Surrogate-model predictions

compound, space group, case, method, binding energy (positive means attraction) for EF at midgap [eV]
beta-Ga2O3, C2/m, Ba on Ga's site next to interstitial N, ML-hybrid DFT (HSE06), 0.81